* Ba0.5Sr0.5Ti0.5Ge0.5O3/Sr0.5Ca0.5Sn0.25Ti0.75O3 interface, coherently strained to (001)-oriented PrScO3: an ML model of a dielectric-dependent hybrid with spin–orbit coupling (remark: this method failed a lab check) CBM of Sr0.5Ca0.5Sn0.25Ti0.75O3 relative to Ba0.5Sr0.5Ti0.5Ge0.5O3 -0.59 eV
* CdGeNi2O4 (space group Pmn21): ML-HSE predicted energy band gap 1.39 eV
* CaSnO3/LaScO3 on SrSnO3(001): an ML model of a dielectric-dependent hybrid with spin–orbit coupling (remark: this method failed a lab check) VBM of CaSnO3 relative to LaScO3 -0.73 eV
* MgAg2SbTeAuSe4 (space group P-1), (011) surface: ML-r2SCAN+rVV10 IP 5.37 eV
* B6Ir5PtV3Zr3 (space group Cm): ML-r²SCAN shear elastic modulus 140 GPa
* TlCuO (space group Pnma): ML-r²SCAN bulk modulus K 18.7 GPa
* potassium niobate/silver tantalate interface, coherently strained to (001)-oriented Ba0.5Ca0.5TiO3: an ML model of a dielectric-dependent hybrid with spin–orbit coupling (remark: this method failed a lab check) VBM of KNbO3 relative to AgTaO3 -0.58 eV
* face-centered cubic Rh, single ruthenium impurity atom: ML-r²SCAN heat of solution ΔH_sol from the pure element 0.11 eV
* PoSn2Te6 (space group P-31m): ML-r2SCAN+rVV10 formation enthalpy -0.11 eV per atom
* AlGaN2 (10-10)/VPd3 interface: ML-r²SCAN interfacial energy 1.50 J m⁻²
* Bi4S9Y2 (space group Aem2): ML-r2SCAN+rVV10 shear elastic modulus 24.3 GPa
* Co2Hg2O7 (space group Fd-3m): ML-r²SCAN shear elastic modulus 82 GPa